A fitted model's guesses (not first-principles results)

crystal  symmetry  method  result
C13H21ClO4  P-1  ML-r2SCAN+rVV10  hole mass 14.4 m_0
Ag₂HgGeTe₃Se  P1, no. 1  ML-r2SCAN+rVV10  hole mass 0.50 m_0
TaP₄S₆I₅  P1̄, no. 2  ML-r2SCAN+rVV10  hole mass 4.0 m_0
GeBN2Cl  P21  ML-r2SCAN+rVV10  hole mass 2.62 m_0
Ca₃MgO₄  Cmmm, no. 65  ML-DFT (r2SCAN)  hole mass 1.64 m_0
GeMoS2Cl4  P312  ML-r2SCAN+rVV10  hole mass 5.5 m_0
CsLa2AgSe4  Cmcm  ML-r2SCAN+rVV10  hole mass 1.10 m_0
Bi4As2O11  I41/amd  ML-DFT (r2SCAN)  hole mass 2.74 m_0
Ba₆AgHg₂Bi₃I₈  Imm2, no. 44  ML-r2SCAN+rVV10  hole mass 0.50 m_0
Cd(OH)F  P3̄m1, no. 164  ML-r2SCAN+rVV10, averaged at 300 K  average effective mass of holes 2.82 m_0
C12H23ClO6  P1  ML-r2SCAN+rVV10  hole mass 13.0 m_0
Cs₂KRbF₄  P2/m, no. 10  ML-DFT (r2SCAN)  hole mass 3.3 m_0
C₃H₈NaO₆P  P2₁/c, no. 14  ML-r2SCAN+rVV10  hole mass 12.4 m_0
Cs4HgP2  R-3m  ML-r2SCAN+rVV10  hole mass 1.57 m_0
Si₁₈S₃₅  P1, no. 1  ML-r2SCAN+rVV10  hole mass 6.0 m_0
Fe₂Sc₂OF₁₀  P2₁2₁2₁, no. 19  ML-r2SCAN+U  hole mass 20.5 m_0
Ni₆Ti₄O₁₅  P1̄, no. 2  ML-r2SCAN+U  hole mass 7.2 m_0
Na₂RbPSe₄  I4̄2m, no. 121  ML-r2SCAN+rVV10  hole mass 1.51 m_0
Hf9Ti2Sn9O40  P21  ML-DFT (r2SCAN)  hole mass 3.6 m_0
Mg2InFe2CoF14  P42/nnm  ML-r2SCAN+U  hole mass 44 m_0
K2LaPuTe4  Pmmm  ML-r2SCAN+rVV10  hole mass 1.10 m_0
Ca₉Y₉Ir₂N₃O₂₃  I4̄2m, no. 121  ML-DFT (r2SCAN)  hole mass 6.6 m_0
AlSi₂O₅F  P1̄, no. 2  ML-DFT (r2SCAN)  hole mass 4.9 m_0
Ba₃Ag₃InTe₆  Cmc2₁, no. 36  ML-r2SCAN+rVV10  hole mass 0.63 m_0